- Sr(AsF$_3$)(AsF$_6$)$_2$ (P2$_1$2$_1$2$_1$, #19): ML-r²SCAN with spin–orbit coupling conduction spin splitting 0.0 meV